formula	functional	remark	electron barrier height [eV]
SnSe2 monolayer/ZrN(100)	ML-r2SCAN+rVV10 with HSE06 band edges	this method failed a lab check	0.0
Bi2Te3 monolayer/Au(100)	ML-r2SCAN+rVV10 with HSE06 band edges	this method failed a lab check	-0.6